Machine-learning estimates, not calculations

cubic LaPb₃ (110)/rhombohedral KPrO₂ (101̄4) / ML-r2SCAN+rVV10 (remark: this method failed a lab check: work of separation) / work of separation: 0.63 J m-2